Machine-learning estimates, not calculations

Calculations on a complex of an As_Si substitution and interstitial K in 4H-SiC with estimated HSE06 (remark: shallow levels aren't counted) yield an energy of the +2/0 transition above the valence band top of 2.79 eV. Calculations on a nearest-neighbor pair of Y at a Si site and Sr at a Si site in α-quartz SiO2 [P3221] with ML-HSE06 (remark: shallow levels aren't counted) yield a ε(-2/-3) referenced to the valence band edge of 4.68 eV. With ML-estimated HSE06, we obtain for Sn on Hf's site next to interstitial H in monoclinic HfO2 (remark: shallow levels aren't counted) an energy of the +1/-1 transition above the valence band top of 3.9 eV.